| Crystal | Method | Remark | Electron barrier from the first layer into the second [eV] |
|---|---|---|---|
| interface of InAs with InGaAs (12.5% In) on a (001) GaAs substrate | ML-HSE06 + spin-orbit coupling | this method failed a lab check | 0.45 |
| interface of Zn0.6875Cd0.3125S0.8125Se0.1875 with Hg0.3125Zn0.6875S0.9375Se0.0625 on a (110) GaAs substrate | ML-HSE06 + spin-orbit coupling | this method failed a lab check | -0.44 |